Estimates for ideal, clean interfaces

formula & theory & remark & result \\
\hline
MgSe$_{2}$(110)/SnF$_{3}$(100) & ML-predicted r2SCAN+rVV10 & - & interface separation energy 0.76 J/m^2 \\
Rh(100)/Ba$_{2}$MgWO$_{6}$(100) & ML-predicted r2SCAN+rVV10 & this method failed a lab check: work of separation & interface separation energy 1.6 J/m^2 \\
P63/mmc Pt2B(0001) on P-6m2 ZrTe(10-11) & ML-predicted r2SCAN+rVV10 & - & interface separation energy 3.17 J/m^2 \\
Mo$_{2}$N(001)/MnO$_{2}$(100) & ML-predicted r2SCAN+rVV10 & this method failed a lab check: work of separation & interface separation energy 2.83 J/m^2 \\
Fm-3m PrH2(110) on C2/c ZrMo2O8(001) & ML-predicted r2SCAN+rVV10 & this method failed a lab check: work of separation & interface separation energy 1.89 J/m^2 \\
TiAlN$_{2}$(001) [rock salt (100)]/NiAl(110) & ML-predicted r2SCAN+rVV10 & - & interface separation energy 2.39 J/m^2 \\
MgCu$_{2}$(100)/rock-salt NbN(100) & ML-predicted r2SCAN+rVV10 & - & interface separation energy 1.83 J/m^2 \\
Nb$_{5}$Se$_{4}$(100)/Mg(10$\bar{1}$0) & ML-predicted r2SCAN+rVV10 & - & interface separation energy 0.63 J/m^2 \\
Fd-3m ZrW2(110) on Pnnm Zr2Se(100) & ML-predicted r2SCAN+rVV10 & - & interface separation energy 2.81 J/m^2 \\
Ir$_{2}$Si(001)/InF$_{3}$(01$\bar{1}$2) & ML-predicted r2SCAN+rVV10 & this method failed a lab check: work of separation & interface separation energy 0.91 J/m^2 \\
Ru$_{2}$B$_{3}$(10$\bar{1}$0)/SrBi$_{2}$O$_{4}$(100) & ML-predicted r2SCAN+rVV10 & this method failed a lab check: work of separation & interface separation energy 0.72 J/m^2 \\
Pnma SrRuO3(010) on Cmcm Sr3Sn2O7(100) & ML-predicted r2SCAN+rVV10 & this method failed a lab check: work of separation & interface separation energy 3.15 J/m^2 \\
Ta$_{4}$N$_{5}$(100)/NbAs$_{2}$(20$\bar{1}$) & ML-predicted r2SCAN+rVV10 & - & interface separation energy 2.09 J/m^2 \\
TiSi$_{2}$(001) (Cmcm)/RbDyO$_{2}$(10$\bar{1}$1) & ML-predicted r2SCAN+rVV10 & this method failed a lab check: work of separation & interface separation energy 1.26 J/m^2 \\
TiO(001)/MnF$_{2}$(101) & ML-predicted r2SCAN+rVV10 & this method failed a lab check: work of separation & interface separation energy 2.03 J/m^2 \\
I41/a SrMoO4(101) on Pnma BeAl2O4(100) & ML-predicted r2SCAN+rVV10 & - & interface separation energy 1.31 J/m^2 \\
CoSi(100)/Ba$_{3}$Nb$_{2}$O$_{8}$(0001) & ML-predicted r2SCAN+rVV10 & this method failed a lab check: work of separation & interface separation energy 0.42 J/m^2 \\
CdF$_{2}$(110)/ZnPdF$_{6}$(0001) & ML-predicted r2SCAN+rVV10 & - & interface separation energy 0.43 J/m^2 \\
P4/nmm PaAs2(001) on Pnma ThS2(100) & ML-predicted r2SCAN+rVV10 & this method failed a lab check: work of separation & interface separation energy 1.05 J/m^2 \\
Fd-3m NdPt2(110) on I4/mcm V5Si3(100) & ML-predicted r2SCAN+rVV10 & - & interface separation energy 4.02 J/m^2 \\
Ag(001)/TaSi$_{2}$(10$\bar{1}$1) interface & ML-predicted r2SCAN+rVV10 & this method has passed no lab check, and failed one on pairs that react & work of interfacial separation per unit area 2.26 J/m^2 \\
Pnnm Zr2Se(010) on Pmn21 Cu2ZnSiS4(010) & ML-predicted r2SCAN+rVV10 & this method failed a lab check: work of separation & interface separation energy 1.67 J/m^2 \\
Co$_{2}$Si(100)/K(110) & ML-predicted r2SCAN+rVV10 & - & interface separation energy 1.25 J/m^2 \\
monoclinic MoO$_{2}$(10$\bar{1}$)/NiMnSb(111) & ML-predicted r2SCAN+rVV10 & - & interface separation energy 2.23 J/m^2 \\
P42/nmc HfO2(100) on R-3m RbLaO2(10-14) & ML-predicted r2SCAN+rVV10 & - & interface separation energy 1.89 J/m^2 \\
P63/mmc Lu(0001) on Pm-3m CsAu(110) & ML-predicted r2SCAN+rVV10 & this method failed a lab check: work of separation & interface separation energy 1.53 J/m^2 \\
Fm-3m ScB12(100) on Fd-3m Ge(110) & ML-predicted r2SCAN+rVV10 & this method failed a lab check: work of separation & interface separation energy 1.89 J/m^2 \\
YbHg(110)/ZrH$_{2}$(101) & ML-predicted r2SCAN+rVV10 & - & interface separation energy 1.77 J/m^2 \\
Mo(100)/trigonal La$_{2}$O$_{3}$(01$\bar{1}$1) & ML-predicted r2SCAN+rVV10 & this method failed a lab check: work of separation & interface separation energy 1.71 J/m^2 \\
P-3m1 Ta2C(0001) on P21/c ZnAs2(100) & ML-predicted r2SCAN+rVV10 & this method failed a lab check: work of separation & interface separation energy 2.17 J/m^2 \\
cubic La(111)/AlN(0001)A & ML-predicted r2SCAN+rVV10 & this method failed a lab check: work of separation & interface separation energy 3.21 J/m^2 \\
Pt$_{3}$Si(11$\bar{1}$)/tetragonal BaTiO$_{3}$(100) & ML-predicted r2SCAN+rVV10 & this method failed a lab check: work of separation & interface separation energy 1.36 J/m^2 \\